Crystal & Functional & Remark & Work of separation [J/m²] \\
\hline
cubic CdTe(110)/tetragonal HfO₂(001) junction & ML-r2SCAN+rVV10 & this method failed a lab check & 0.4 \\
hexagonal GdInO₃(10-10)/PbFCl-type LaSF(001) junction & ML-r2SCAN+rVV10 & this method failed a lab check & 1.1 \\
cubic Th₃P₄(110)/cubic Cu₃Au(100) junction & ML-r2SCAN+rVV10 & this method failed a lab check & 2.5 \\
orthorhombic In₄Se₃(100)/tetragonal ThOS(001) junction & ML-r2SCAN+rVV10 & this method failed a lab check & 0.5 \\
α-W(100)/orthorhombic BiF₃(010) junction & ML-r2SCAN+rVV10 & this method failed a lab check & 1.9 \\
delafossite PtCoO₂(11-20)/zircon-type ZrSiO₄(110) junction & ML-r2SCAN+rVV10 & this method failed a lab check & 1.2 \\
hexagonal YCu₅(10-10)/orthorhombic Ta₃N₅(110) junction & ML-r2SCAN+rVV10 & this method failed a lab check & 2.4 \\
monoclinic Zn₃Mo₂O₉(001)/cubic C(100) junction, fit 4 & ML-r2SCAN+rVV10 & this method failed a lab check & 1.9 \\
cubic LuRh₂(110)/C-type Lu₂O₃(110) junction & ML-r2SCAN+rVV10 & this method failed a lab check & 2.3 \\
tetragonal CuAl₂(101)/zircon-type NbBO₄(110) junction & ML-r2SCAN+rVV10 & this method failed a lab check & 1.4 \\
hexagonal YGa₂(10-11)/tetragonal FePt(001) junction & ML-r2SCAN+rVV10 & this method failed a lab check & 3.5 \\
rhombohedral Bi(0001)/hexagonal GaS(0001) junction & ML-r2SCAN+rVV10 & this method failed a lab check & 0.2 \\
orthorhombic Sc₂Se₃(001)/fcc Cu(100) junction, fit 2 & ML-r2SCAN+rVV10 & this method failed a lab check & 1.3 \\
cubic TiRu(100)/orthorhombic NiGe(101) junction & ML-r2SCAN+rVV10 & this method failed a lab check & 4.3 \\
cubic Fe(110)/orthorhombic Ir₃Si₄(100) junction & ML-r2SCAN+rVV10 & this method failed a lab check & 4.0 \\
half-Heusler VFeSb(110)/trigonal CaMg₂Sb₂(0001) junction & ML-r2SCAN+rVV10 & this method failed a lab check & 1.5 \\
half-Heusler TaRuSb(110)/tetragonal Sr₄As₂O(001) junction & ML-r2SCAN+rVV10 & this method failed a lab check & 1.3 \\
Fm-3m Na2Se(111) on F-43m BP(111)B & ML-r2SCAN+rVV10 & this method failed a lab check & 0.7 \\
trigonal ZrTe₂(0001)/cubic CdF₂(111) junction & ML-r2SCAN+rVV10 & this method failed a lab check & 0.3 \\
hexagonal La(0001)/orthorhombic CaMnO₃(010) junction & ML-r2SCAN+rVV10 & this method failed a lab check & 5.6 \\
cubic ScAl₃(111)/tetragonal CuGaS₂(110) junction & ML-r2SCAN+rVV10 & this method failed a lab check & 1.2 \\
bcc Cs(110)/tetragonal Si₃Ge(112) [diamond structure (110)] junction, fit 3 & ML-r2SCAN+rVV10 & this method failed a lab check & 1.1 \\
tetragonal Nb₄N₅(001)/hexagonal GaN(10-10) junction & ML-r2SCAN+rVV10 & this method failed a lab check & 1.8 \\
Fm-3m Rh2P(111) on F-43m BeSe(110) & ML-r2SCAN+rVV10 & this method failed a lab check & 0.9 \\